{"formula": "VCo2Ga on a Ga2AsP (001) substrate", "xc": "ML-r²SCAN with HSE06 band edges", "remark": "this method failed a lab check", "n-SBH [eV]": 0.96}
{"formula": "BaGe on ZnO(0001)", "xc": "ML-r²SCAN with HSE06 band edges", "remark": "this method failed a lab check", "n-SBH [eV]": -0.79}
{"formula": "V3Pd on a Si (110) substrate, with Mg segregation", "xc": "ML-r²SCAN with HSE06 band edges", "remark": "this method failed a lab check", "n-SBH [eV]": 0.41}
{"formula": "Er5Ga3 on a ZnO (000-1) substrate", "xc": "ML-r²SCAN with HSE06 band edges", "remark": "this method failed a lab check; 4f levels left out", "n-SBH [eV]": -0.26}